formula & space group & case & method & remark & result \\
\hline
interface of YScO3 with BiInO3 grown on CaTiO3(001) & - & - & an ML model of a dielectric-dependent hybrid + SOC & this method failed a lab check & electron barrier from the first layer into the second -2.3 eV \\
Sr5Sb4(100) surface & Cmce & from the bulk band edges & ML-HSE06 hybrid DFT & - & ionization potential 4.6 eV \\